Estimates, from a fitted model

For each compound: ML-estimated formation energy [eV/atom]; ML-estimated thermal conductivity [W m⁻¹ K⁻¹]; ML-estimated Young's modulus [GPa]; ML-estimated modulus of rigidity [GPa]; ML-estimated bulk modulus [GPa]
SrIr4As12, -0.53 3.98 170 68 137
SPt3, -0.12 11.4 120 46 170
Si0.59Ge0.41, -0.04 66 140 61 88
Eu(GaH4)2, -0.19 3.05 30 12 16.6
CCr4, -0.10 9.7 280 120 143
Cu3PNF8, -1.84 0.82 28 11 29.3
Sn5Si6Pd19, -0.63 20.0 130 46 154
GdGaTe, -1.14 4.50 77 31 56
Y2MnNiTe2O9, -2.28 1.52 110 45 91
NaAsCO, -0.68 2.99 23 9 19.8
Gd2Co2Te2Pd2O5, -1.76 4.47 100 38 91
Pb0.9Sr0.1O1.968, -1.11 4.02 110 44 135
Gd3BiS3, -1.95 1.26 78 32 65
K2CaMn2O6, -2.22 2.41 120 48 84
CdSi, 0.09 24.3 72 27 65
Fe16Se7, -0.18 3.25 80 29 77